C2/c Pd₅B₂(100)/P6₃/mmc VP(101̄0)
functional: ML-r²SCAN+rVV10
remark: this method failed a lab check
work of separation: 2.75 J/m²

CuBa₂H₅ (Ama2)
functional: ML-r²SCAN+rVV10
predicted band gap: 1.83 eV

Ag₂TeOS₂ (Cc)
functional: ML-r²SCAN and r²SCAN+rVV10
static dielectric constant: 14.9

Pb₃La₅Sb (P6₃/mcm)
functional: ML-r2SCAN meta-GGA
plasma frequency: 0.97 eV

Mo₂LiO₆ (P4₂/mnm)
functional: ML-HSE06 hybrid DFT
predicted band gap: 0.94 eV

InAgIrMg (F4̄3m)
functional: ML-r2SCAN meta-GGA
shear modulus: 34.4 GPa

Hf₃Ta/a-Al₂O₃, with 4.5 interfacial O atoms per nm²
functional: ML-r2SCAN meta-GGA
remark: a learned potential made the glass; this method failed a lab check
effective work function: 3.65 eV

La₂H₃P₃O₉ (P1̄)
functional: ML-r2SCAN meta-GGA
remark: without LO-TO splitting
highest zone-center phonon frequency: 2522 cm-1

Ta₃AgBa₄O₁₂ (P2)
functional: ML-r2SCAN meta-GGA
formation energy: -3.05 eV/atom

Cd₃MgS₄ (P4̄m2)
functional: ML-r2SCAN meta-GGA
mean electron effective mass: 0.209 m_e

amorphous H42La25N27C6 at 1.959 g/cm³
functional: ML-r2SCAN meta-GGA
remark: a learned potential made the glass
static dielectric constant: 16.7

SrSnV2O8 (P-3m1)
functional: ML-r2SCAN meta-GGA
mean lattice thermal conductivity with one isotope of each element at 300 K by the Boltzmann equation in r2SCAN: 1.86 W/(m K)

AlAcLi₂S₄ (P3₁21), S vacancy defect, in the growth environment that most promotes this defect
functional: ML-r²SCAN with HSE06 band edges
remark: further charges may be stable
formation energy with Fermi level in mid gap: 1.08 eV

CuZn(110) contact to monolayer SnO
functional: ML-r²SCAN+rVV10
unrelaxed work of separation: 0.91 J/m²

CdAs (Pbca)
functional: ML-r2SCAN meta-GGA
remark: without LO-TO splitting
highest zone-center phonon frequency: 237 cm-1

YbSrBr₂Cl₂ (C2/m), calculated at 300 K
functional: ML-r²SCAN+rVV10
isotopically pure lattice thermal conductivity: 1.07 W/(m K)

Bi₃NaO₅ (C2/m)
functional: ML-r²SCAN+rVV10
remark: without LO-TO splitting
highest zone-center phonon frequency: 608 cm-1

amorphous AlYO3 on InAs
functional: ML-r²SCAN with hybrid band edges
remark: a learned potential made the glass; this method failed a lab check
electron barrier: 3.47 eV

Pt₄Pd₃Ga₁₃In (Pbam)
functional: ML-r2SCAN meta-GGA
bulk modulus: 121 GPa

Sc₂SrI₆ (R3)
functional: ML-HSE06 hybrid DFT
predicted band gap: 0.97 eV

interface of In₀.₅Al₀.₂₅Ga₀.₂₅Sb with GaSb₀.₈₁₂₅As₀.₁₈₇₅, strained to GaSb (001)
functional: ML-HSE06 + spin-orbit coupling
remark: this method failed a lab check
hole barrier from the first layer into the second: 0.07 eV

a-Zr₁₄.₈Hf₁₀.₆Mg₅.₆Si₄.₂O₆₄.₈
functional: ML-r²SCAN+rVV10
remark: a learned potential made the glass
density: 6.12 g/cm³

Sn₃CaSe₄ (R3m)
functional: ML-r2SCAN meta-GGA
electronic permittivity: 17.6

crystalline AgCu/a-HfO₂, with 2 interfacial O atoms per nm²
functional: ML-r2SCAN meta-GGA
remark: a learned potential made the glass
unrelaxed work of separation: 1.86 J/m²